Surrogate-model predictions

Task: estimate the ML-r2SCAN+rVV10 with HSE06 band edges result for Mo (110)/ScAl3N4 (010) [wurtzite (11-20)] (remark: this method failed a lab check).
Answer: electron barrier height 2.1 eV

Q: What does an ML model of the study of adsorption in HSE06+D4 (starting from r2SCAN's structures) give for a (100)-oriented HfSnSe2 surface (space group P-43m)?
A: The adsorption energy of hydrogen from HSE06 with the D4 dispersion correction is 0.1 eV.

Task: estimate the ML-r2SCAN result for GeS2 (space group I-42d).
Answer: formation enthalpy -0.4 eV/atom

Q: What does ML-r2SCAN give for Ta2TeMo4As2Pd8 (space group I4/mmm)?
A: The plasma frequency is 3.6 eV.